Estimates, from a fitted model

For each compound: ML-estimated formation enthalpy [eV/at.]; ML-estimated Debye temperature θ_D [K]; ML-estimated shear modulus [GPa]
Al3Cr: -0.16 566 72
Mo1.25Pt0.75 (Pmma): -0.26 377 120
AlCl6LiPd: -1.50 217 10
F2LiO2P: -2.76 328 13
SrAsF7: -2.95 289 19
LiGaH4: -0.14 294 7.5
HO3Sb: -1.44 490 63
YRhO3: -2.50 472 80
I3Tl: -0.34 92.1 5.8
Al4Cu5Mn: -0.20 370 53
NbO7Sm3: -3.59 430 74
ClH2NaO: -1.46 328 12
AgCl6Cs2Er: -2.19 169 12
Co2Ga4MnO10: -1.97 522 74
Y3Sn: -0.56 242 32
Ge3S12Sb4: -0.35 211 14
OSe2Tb2: -2.78 256 38
FeKO8Se2: -1.21 312 21
GdYb: -0.06 132 14
Bi3Br9Cs2PtTe3: -0.85 117 7.7
LaSBr: -2.46 224 22
Sn0.5Ca0.5Se: -1.31 238 25
F4KTb: -4.01 336 29
AlCsH4: -0.31 189 5.6
FeH8CrO8: -1.24 424 20
Cu2MgO2: -1.52 376 39
Al21Cu8: -0.15 483 50
Fe5O21P2Sc3Ti2: -2.68 538 57
CrSi1.99Ge0.01: -0.28 797 160
Cu2O4Si (Pnma): -1.80 482 52
Cs7HgFe3Cl18: -1.71 150 7.6
Ca3Co13Mg2: -0.04 347 44